Calculated results with some random noise added

According to approximate DFT-HSE06, Mg on Si's site next to interstitial O in 4H-SiC (P63mc) has a donor level (0/1+) above E$_{v}$ of 0.42 eV. According to approximate DFT-HSE06, N on As's site next to S on As's site in zinc-blende GaAs (F-43m) (remark: the host may rearrange around N_As–S_As(-1)) has a transition level (1-/1+) above E$_{v}$ of 1.47 eV. According to approximate DFT-HSE06, a complex of a carbon dopant on a nitrogen site and a hydrogen interstitial defect in wurtzite AlN has a transition level (2-/0) above E$_{v}$ of 4.46 eV. According to approximate DFT-HSE06, a complex of a zirconium dopant on a hafnium site and the oxygen self-interstitial in o-HfO$_{2}$ (Pca2$_{1}$) has a transition level (2-/0) above E$_{v}$ of 2.79 eV. At the approximate DFT-HSE06 level, a complex of a vacant yttrium site and a hydrogen interstitial defect in bixbyite Y$_{2}$O$_{3}$ shows a transition level (4-/2-) above E$_{v}$ of 4.6 eV. According to approximate DFT-HSE06, a complex of a hafnium dopant on a zirconium site and an yttrium dopant on a zirconium site in monoclinic ZrO$_{2}$ (P2$_{1}$/c) has a donor level (0/1+) above E$_{v}$ of 0.51 eV. At the approximate DFT-HSE06 level, a complex of a carbon dopant on an oxygen site and a silicon dopant on an aluminum site in alpha-Al$_{2}$O$_{3}$ (remark: C_O–Si_Al(+5) has rearranged away from the named sites; C_O–Si_Al(+5) may not be converged; the host may rearrange around C_O–Si_Al(+5)) shows a transition level (3+/5+) above E$_{v}$ of 2.16 eV. At the approximate DFT-HSE06 level, a vacant oxygen site in rutile TiO$_{2}$ (remark: sensitive to the host's soft mode) shows a double donor level (1+/2+) above E$_{v}$ of 2.91 eV. At the approximate DFT-HSE06 level, Ge on La's site next to interstitial H in hexagonal La2O3 (P-3m1) (remark: the host may rearrange around Ge_La–H_i(0)) shows a transition level (0/2+) above E$_{v}$ of 3.15 eV. At the approximate DFT-HSE06 level, Be on Ga's site next to Fe on Ga's site in beta-Ga2O3 (C2/m) shows a donor level (0/1+) above E$_{v}$ of 1.22 eV. At the approximate DFT-HSE06 level, a complex of a substitutional sulfur atom and a substitutional silicon atom in C (Fd$\bar{3}$m) shows a donor level (0/1+) above E$_{v}$ of 3.17 eV. According to approximate DFT-HSE06, a complex of a fluorine dopant on an oxygen site and a vacant silicon site in Si$_{2}$N$_{2}$O (Cmc2$_{1}$) (remark: the host may rearrange around F_O–v_Si(0)) has an acceptor level (1-/0) above E$_{v}$ of 2.65 eV.